ML-r²SCAN+rVV10 predicts that the (101̄1) surface of Ir₂Si₃Te₃ (space group R3̄) has a surface energy of 1.22 J/m².
ML-r²SCAN with HSE06 band edges predicts that a missing Cs atom (VCs) in Cs₃W₂N₅ (space group P3̄m1) (remark: further charges may be stable) has a transition level above valence band (+1/0) of 0.22 eV.